# Surrogate-model predictions

- junction between KxAg1−xNbO3 (x = 0.5) and SrHfO3 on a (001) NdScO3 substrate: an ML model of a dielectric-dependent hybrid + SOC (remark: this method failed a lab check) electron barrier from the first layer into the second 2.90 eV
- TiN(001) on top of Nb2O5(110) (B-type pentoxide type): ML-r²SCAN+rVV10 (remark: this method failed a lab check) work of separation 1.36 J/m²
- C14H9Te2BrO5 in P-1: ML-r²SCAN+rVV10 hole mass 3.7 m_e
- CeP5O14 in P-1: ML-hybrid DFT (HSE06) predicted band gap 4.66 eV
- Bi2Ti3O9 in Ima2: ML-DFT (r2SCAN) static dielectric constant 70
- Ga1 In1 S2 Se1 in R3m: ML-hybrid DFT (HSE06) predicted band gap 1.91 eV
- B7 Sc5 Si3 in R-3m: ML-r²SCAN+rVV10 shear modulus 132 GPa
- amorphous BiSbBSe (atomic ratio Bi:Sb:B:Se = 6:41:20:33): ML-r²SCAN+rVV10 (remark: a learned potential made the glass) formation energy -0.10 eV/atom
- Al4 Ga8 Ni13 Rh2 Sr8 W1 in P4/m, neutral missing nickel atom (VNi), Ni-rich chemical potentials: ML-DFT (r2SCAN) formation energy 0.55 eV
- Ni2 O12 Pb1 S3 Tl1 in P2_13: ML-r²SCAN+U formation energy -1.54 eV/atom
- amorphous Mg61Cu29Al10 oxide: ML-hybrid DFT (HSE06) (remark: a learned potential made the glass) predicted gap with tail states 4.02 eV
- Na6 S7 Sn2 in C2/c: ML-r²SCAN+rVV10 shear modulus 11.9 GPa